A fitted model's guesses for known or invented materials (not simulated directly)

| formula | space group | method | hole density of states mass [m_e] |
|---|---|---|---|
| C3Li4Na2O9 | Fd-3m, No. 227 | ML-r²SCAN | 11 |
| Mg7Se15SnSr7 | P-31m, No. 162 | ML-r²SCAN+rVV10 | 2.0 |
| Ge2NiO6Ti | Pmmn, No. 59 | ML-r²SCAN | 4 |
| Cl6GaLiMn | P312, No. 149 | ML-r²SCAN+U+rVV10 | 8 |
| Na3Ni3IO8 | R-3m | ML-r²SCAN+U | 10 |
| S4Sb2Sr | Cc, No. 9 | ML-r²SCAN+rVV10 | 2.0 |
| B2S6SiSn | P1, No. 1 | ML-r²SCAN | 2.8 |
| Cl3H15HgI8N2 | P-1, No. 2 | ML-r²SCAN+rVV10 | 3.5 |
| AgH5O9Se2 | P21/c, No. 14 | ML-r²SCAN+rVV10 | 12 |
| F5MgSc | P212121, No. 19 | ML-r²SCAN | 17 |
| BeNaP | P4/nmm, No. 129 | ML-r²SCAN+rVV10 | 2.4 |
| BaMnSc2S5 | Pbam | ML-r²SCAN | 6 |